We used a machine-learned model to estimate what the named method would give for every value below; these are not calculations or measurements. Some random noise has been added.

In the case of iron at an interstitial site located at the Si(100)/ScNi₂Ga boundary (remark: an idealized interface), the segregation energy per dopant atom from ML-predicted r2SCAN is -1.6 eV.
Result for an overlayer of Ta(110) on Co2Si-structured Ni₂Si(100) with 0.80 ML of chlorine at the buried interface (remark: not checked against measurements), ML-predicted r2SCAN level, impurity-modified work of separation: about 0.3 J m-2.
Q: What is the ML-predicted HSE06 binding energy (positive if they attract) (between neutral defects) for a nearest-neighbor N_O–Cuᵢ pair in bixbyite indium(III) oxide (No. 206)? A: 2.5 eV.
For reference, the ML-predicted r2SCAN+rVV10 interfacial work of separation (both surfaces relaxed, impurity retained by the one that binds it more strongly) for In(101) deposited over 7.8e14 carbon atoms per square centimetre on wurtzite-structured ZnO(112̄0) (remark: this method failed a lab check: a work of adhesion's change between two substrates) is about 0.4 J m-2.
Q: What is the ML-predicted HSE06 binding energy of the complex for neutral defects (isolated defects minus complex) for B at the Si position paired with La at the Si position (B_Si–La_Si) in zinc-blende SiGe (F-43m, cubic, modeled as an ordered alloy)? A: 0.1 eV.
This section concerns the Co(0001)/fluorite-structured ThO₂(111) stack with 5.3 oxygen atoms per square nanometre between the layers (remark: not checked against measurements), whose relaxed work of separation (impurity left on the energetically preferred surface) in ML-predicted r2SCAN is 0.8 J m-2.
This section concerns the Ca-B pair (Ca_B–B_i) in h-BN (P63/mmc, hexagonal), whose binding energy (positive if they attract) (between neutral defects) in ML-predicted HSE06 is about 9.34 eV.
Property: best-site segregation energy (interface minus semiconductor interior); system: an extra iron atom between lattice sites at the plane of contact between VGe₂ (CrSi2 type) and Si(100) (remark: an idealized interface); ML-predicted r2SCAN value: -2.39 eV.
